Crystal, Space group, Method, Work function [eV]
Sr2HfNbO6(110) surface, #225, ML-PBEsol, 2.96